Machine-learning estimates for possibly hypothetical materials (not first-principles results)

ML-r2SCAN predicts that Ag5 Al1 Ir3 Zn16 (P31m) has an imaginary part of the interband dielectric function at 0.75 eV of 67. ML-r2SCAN predicts that Sc5ZrAs6 (C2/m) has an imaginary part of the interband dielectric function at 0.75 eV of 4.25.